Approximate values: calculated results with some random noise added.

For a system consisting of Ga for Si in plane 3 (site 4, with 4 Si as neighbours) at a contact of amorphous Co0.50Si0.50 on Si, sample 3, the approximate r2SCAN (VASP, relaxed) electron Schottky barrier shift ΔφBn is 0.52 eV.
For the CBO (KTaO3 − Bi2Te3) of Pm-3m KTaO3(110) on R-3m Bi2Te3(0001), approximate r2SCAN+rVV10 with HSE06 band edges yields 0.07 eV.
Estimated VBO (GaSe − BiOCl) for BiOCl on GaSe (remark: this method failed a lab check: barrier for holes) (approximate r2SCAN+rVV10 with HSE06 band edges): 2.02 eV.
The work of separation (WoS) that approximate r2SCAN+rVV10 assigns to Pb (111) in contact with TiSi-terminated Ti5Si3 (10−11) is 1.36 J/m2.
For C on Al's site next to Ga on Al's site in α-Al2O3 (R-3c) (remark: C_Al–Ga_Al(-1) has rearranged away from the named sites), approximate HSE06 gives the metastable Ec − ε(−2/−1) as about 2.0 eV.
Note on Sc on Hf's site next to Si on Hf's site in HfZrO4 (Pc, an ordered alloy): association energy (neutral defects, positive means attraction) with approximate HSE06 is about 0.32 eV.
The energy barrier for migration along [0 0 1] that approximate r2SCAN assigns to Fe_i diffusion in rutile stannic oxide (+2 charge state, unpaired electrons: 4) (remark: In r2SCAN, at the highest saddle, a mostly filled level lies 0.29 eV above the host's conduction edge, so with that method's gap the defect may not hold this charge there) is 0.65 eV.
